{"compound": "Pm-3m LuMg(110) on I-42d CuGaSe2(110)", "method": "ML-r²SCAN+rVV10", "remark": "this method failed a lab check", "work of separation [J/m2]": 2.20}
{"compound": "film of rhombohedral La4Ti3O12(10-14) on fcc Rh(111)", "method": "ML-r²SCAN+rVV10", "remark": "this method failed a lab check", "work of separation [J/m2]": 1.68}